Rough figures, taken from calculations and perturbed at random.

The value we adopt for the approximate HSE06 barrier to long-range migration in three dimensions of diffusion of the S_O-Va_O complex in anatase titanium(IV) oxide (q=+2) is 2.04 eV.
According to approximate HSE06, the barrier to long-range migration in three dimensions for As hopping between interstitial positions in bixbyite scandium sesquioxide (q=+5) (remark: r2SCAN's barrier changed by -0.57 eV from the smaller supercell to the larger, so it may not be converged in the cell's size) equals about 1.17 eV.
For Mn hopping between interstitial positions in tetragonal tin(II) oxide (q=+2, unpaired electrons: 5), the migration energy for two-dimensional diffusion in the (0 0 1) plane at the approximate r²SCAN level of theory is about 0.2 eV.
Going by approximate r²SCAN, the barrier to long-range migration in three dimensions for H migration by the interstitial mechanism in SiC (F-43m, 3C, charge -1) (remark: The final single points moved r2SCAN's barrier by -0.21 eV, so it depends on the k-points, or on which electronic state a run finds; At the lowest form or the saddle a carrier is only weakly bound, and spreads over much of the supercell) should be 1.62 eV.
The approximate HSE06 functional places the migration barrier Em in the [0 0 1] direction for B hopping between interstitial positions in zircon-type ZrSiO4 (q=+3) at about 0.63 eV.
The barrier to long-range migration in three dimensions for diffusion of the Sn_In-Va_In complex in zincblende indium monophosphide (q=-2), according to approximate HSE06, is about 2.02 eV.
For Ca migration by the interstitial mechanism in ZnO (P63mc, wurtzite, charge +2) (remark: In r2SCAN a form with the displaced host atom further from the guest, or the host further rearranged, lies up to 0.3 eV below the lowest compact form), the migration energy for two-dimensional diffusion in the (0 0 1) plane expected from approximate HSE06 is about 0.5 eV.
The migration barrier Em in the [0 0 1] direction obtained with approximate r²SCAN for Au hopping between interstitial positions in rutile titanium(IV) oxide (q=+1) is 0.65 eV.
The predicted barrier to long-range migration in three dimensions for N migration by the vacancy mechanism in ZnSe (F-43m, zinc-blende, on Se's site, paired with a vacancy of Se, charge +1), using approximate r²SCAN, is 3.28 eV.
Density functional theory with approximate r²SCAN puts the barrier to long-range migration in three dimensions for Sn migration by the interstitial mechanism in In2O3 (Ia-3, bixbyite, charge +4) (remark: In r2SCAN a form with the displaced host atom further from the guest, or the host further rearranged, lies up to 0.9 eV below the lowest compact form; The r2SCAN search in 320 sites also met a path whose top is at only about 1.4 eV; The lowest form's or the saddle's largest moves, in the smaller cell and then in HSE06, add up to over 0.8 Å, so HSE06's value is less sure) at 1.5 eV.
